Surrogate-model predictions

Within estimated r2SCAN+rVV10, Pt(111) on FeSi-type CoSi(110) (remark: this method has passed no lab check, and failed one on pairs that react) is found to have a W_sep of 3.97 J/m2.
Within estimated r2SCAN+rVV10, RbLaS2(10-14) with a MgBr2(0001) overlayer is found to have a W_sep of 0.23 J/m2.
P4/mmm FePt(101) on Fd-3m YRh2(111) was studied in estimated r2SCAN+rVV10, where its W_sep equals 3.33 J/m2.
Within estimated r2SCAN+rVV10, Fe(110) on zircon-type ZrSiO4(101) (remark: this method failed a lab check: a work of adhesion's change between two substrates) is found to have a W_sep of 1.68 J/m2.
ThNi2(10-11) with a Pd7Se4(110) overlayer was studied in estimated r2SCAN+rVV10, where its W_sep equals 3.24 J/m2.
Pm(0001) with a MoP(0001) overlayer was studied in estimated r2SCAN+rVV10, where its W_sep equals 3.67 J/m2.
Within estimated r2SCAN+rVV10, SrCaGe(100) with a Cu15Si4(100) overlayer (remark: this method failed a lab check: work of separation) is found to have a W_sep of 1.69 J/m2.
Within estimated r2SCAN+rVV10, NaLuS2(10-14) with a CaMg2N2(10-11) overlayer is found to have a W_sep of 0.73 J/m2.
Within estimated r2SCAN+rVV10, Li2AgSb(110) with a Hf2Si(211) overlayer (remark: this method failed a lab check: work of separation) is found to have a W_sep of 1.84 J/m2.
Sr(10-10) with a ZrSi2(021) overlayer was studied in estimated r2SCAN+rVV10, where its W_sep equals 1.94 J/m2.
Pm-3m YbIn(111) on F-43m YPtSb(110) was studied in estimated r2SCAN+rVV10 (remark: this method failed a lab check: work of separation), where its W_sep equals 1.92 J/m2.
cubic C(111) with a PtIn2(111) overlayer was studied in estimated r2SCAN+rVV10 (remark: this method failed a lab check: work of separation), where its W_sep equals 2.37 J/m2.